Approximate values from a learned model for materials that may not exist (not calculations)

1. Hf10Ta6C15 (Im-3m), Ta and Hf on each other's sites, charge: 0: ML-DFT (r2SCAN) site-exchange energy for two neighboring atoms 0.0 eV
2. BaPb2O3 (Pcca), Pb and Ba on each other's sites, charge: 0: ML-r2SCAN+rVV10 site-exchange energy for two neighboring atoms 0.9 eV
3. CdIn4Sb4Se (R3m), Cd and In on each other's sites, charge: 0: ML-r2SCAN+rVV10 site-exchange energy for two neighboring atoms 0.1 eV
4. Zr2AgSe7 (C2/m), Ag and Zr on each other's sites, charge: 0: ML-r2SCAN+rVV10 site-exchange energy for two neighboring atoms 1.2 eV
5. SrCu5 (F-43m), Sr and Cu on each other's sites, charge: 0: ML-DFT (r2SCAN) site-exchange energy for two neighboring atoms 2.4 eV
6. La2MgSnO6 (P21/c), Mg and La on each other's sites, charge: 0: ML-DFT (r2SCAN) site-exchange energy for two neighboring atoms 2.8 eV
7. Sr3Ti2O7 (Ccce), Ti and Sr on each other's sites, charge: 0: ML-DFT (r2SCAN) site-exchange energy for two neighboring atoms 4.7 eV
8. ordered In0.875Ga0.125P (F-43m), Ga and In on each other's sites, charge: 0: ML-r2SCAN+rVV10 site-exchange energy for two neighboring atoms -0.2 eV
9. HfNiAs (P-6m2), Ni and As on each other's sites, charge: 0: ML-DFT (r2SCAN) site-exchange energy for two neighboring atoms 2.4 eV
10. Al5BiP4 (Pna21), Al and Bi on each other's sites, charge: 0: ML-r2SCAN+rVV10 site-exchange energy for two neighboring atoms 2.4 eV
11. BaS3 (Pm-3m), S and Ba on each other's sites, charge: 0: ML-r2SCAN+rVV10 site-exchange energy for two neighboring atoms 3.9 eV
12. Mo3Al (Pm-3n), Al and Mo on each other's sites, charge: 0: ML-DFT (r2SCAN) site-exchange energy for two neighboring atoms 2.4 eV
13. Sr11Zn3Al4 (Fm-3m), Al and Zn on each other's sites, charge: 0: ML-DFT (r2SCAN) site-exchange energy for two neighboring atoms 0.3 eV
14. Nb2PdSi2 (C2/m), Pd and Nb on each other's sites, charge: 0: ML-DFT (r2SCAN) site-exchange energy for two neighboring atoms 2.1 eV
15. ScTi2In (Fm-3m), In and Sc on each other's sites, charge: 0: ML-DFT (r2SCAN) site-exchange energy for two neighboring atoms 1.1 eV
16. Er2Pt4MgSn3 (P-4m2), Mg and Sn on each other's sites, charge: 0: ML-DFT (r2SCAN) site-exchange energy for two neighboring atoms 0.3 eV
17. Sc2SeS2 (Immm), S and Se on each other's sites, charge: 0: ML-DFT (r2SCAN) site-exchange energy for two neighboring atoms 0.1 eV
18. Sr11Ga6Ag3O6 (C2/m), Sr and Ga on each other's sites, charge: 0: ML-DFT (r2SCAN) site-exchange energy for two neighboring atoms 2.9 eV
19. SmCdIn7Ir5 (Fdd2), Cd and Sm on each other's sites, charge: 0: ML-DFT (r2SCAN) site-exchange energy for two neighboring atoms 1.0 eV
20. ordered FeSn0.5Ge0.5 (P6/mmm), Fe and Sn on each other's sites, charge: 0: ML-DFT (r2SCAN) site-exchange energy for two neighboring atoms 2.7 eV
21. Ti2Rh (Cmcm), Rh and Ti on each other's sites, charge: 0: ML-DFT (r2SCAN) site-exchange energy for two neighboring atoms 1.6 eV
22. AcRuTlH6 (P3m1), Ru and H on each other's sites, charge: 0: ML-r2SCAN+rVV10 site-exchange energy for two neighboring atoms 3.1 eV
23. SiGeS3 (Pnma), Si and Ge on each other's sites, charge: 0: ML-r2SCAN+rVV10 site-exchange energy for two neighboring atoms 2.3 eV
24. Lu2Mo3O12 (Pba2), Lu and Mo on each other's sites, charge: 0: ML-DFT (r2SCAN) site-exchange energy for two neighboring atoms 5.3 eV